Neural-network predictions for possibly hypothetical materials (not first-principles results)

Ba23SrAl15O60(CO4) [R3m] was studied in ML-r2SCAN, where its net magnetic moment μ equals 0.017 μ_B/atom.

HfZrTiO6 [Cm] (at 300 K) was studied in ML-r²SCAN+rVV10, where its percentage of lattice thermal conductivity from wave-like tunnelling equals 18.0.